ML estimates for real and hypothetical materials

C32H26O8 [P-1]; ML-r2SCAN meta-GGA; mean linear thermal expansion at 300 K: 19.5 ppm/K
ZnAl2O4 [Fd-3m]; ML-r2SCAN meta-GGA; mean linear thermal expansion at 300 K: 5.6 ppm/K
Na5AlSn2 [P31m]; ML-r2SCAN meta-GGA; mean linear thermal expansion at 300 K: 30.9 ppm/K
spinel ZnMn2O4; ML-r²SCAN, quasi-harmonic to first order; mean linear thermal expansion at 300 K by r2SCAN: 7.1 10⁻⁶/K
Y2HfO5 [Cmcm]; ML-r²SCAN, quasi-harmonic to first order; mean linear thermal expansion at 300 K by r2SCAN: 4.0 10⁻⁶/K
SrInO3 [Pm-3m]; ML-r²SCAN, quasi-harmonic to first order; mean linear thermal expansion at 300 K by r2SCAN: 14.7 10⁻⁶/K
Ta2CuNi17 [P2_1]; ML-r²SCAN, quasi-harmonic to first order; mean linear thermal expansion at 300 K by r2SCAN: 10.6 10⁻⁶/K
W5Ni3 [I4/mcm]; ML-r2SCAN meta-GGA; mean linear thermal expansion at 300 K: 6.5 ppm/K
La3CuP2Rh2Au2 [Cmm2]; ML-r²SCAN, quasi-harmonic to first order; mean linear thermal expansion at 300 K by r2SCAN: 12.0 10⁻⁶/K
Al2GaAg3S6 [C2/c]; ML-r2SCAN meta-GGA; mean linear thermal expansion at 300 K: 8.7 ppm/K
TaNi3RuBr6O20 [P-1]; ML-r2SCAN meta-GGA; mean linear thermal expansion at 300 K: 13.5 ppm/K
Mn10Fe5B3C6 [P31m]; ML-r²SCAN, quasi-harmonic to first order; mean linear thermal expansion at 300 K by r2SCAN: 9.1 10⁻⁶/K
Ba3Ge8P2Ru10 [P3m1]; ML-r²SCAN, quasi-harmonic to first order; mean linear thermal expansion at 300 K by r2SCAN: 8.8 10⁻⁶/K
Ba2SrGaO [P4/mmm]; ML-r²SCAN, quasi-harmonic to first order; mean linear thermal expansion at 300 K by r2SCAN: 16.4 10⁻⁶/K
VPt3 [Pm-3m]; ML-r2SCAN meta-GGA; mean linear thermal expansion at 300 K: 9.3 ppm/K
Sb3Te [Pm-3n]; ML-r2SCAN meta-GGA; mean linear thermal expansion at 300 K: 17.7 ppm/K